Machine-learning estimates, not calculations

Calculations on a Ta3B2(100)/Rh2S3(001) stack with surrogate r2SCAN+rVV10 (remark: this method failed a lab check: work of separation) yield a work of separation W_sep of 3.74 J/m^2.
With surrogate r2SCAN+rVV10, we obtain for a bcc W(100)/RbF(100) stack (remark: this method failed a lab check: work of separation) a work of separation W_sep of 0.66 J/m^2.
Calculations on a B13C2(0001)/NbRh3(110) stack with surrogate r2SCAN+rVV10 yield a work of separation W_sep of 4.35 J/m^2.
With surrogate r2SCAN+rVV10, we obtain for a ZrH2(101)/SmSF(001) stack (remark: this method failed a lab check: work of separation) a work of separation W_sep of 1.37 J/m^2.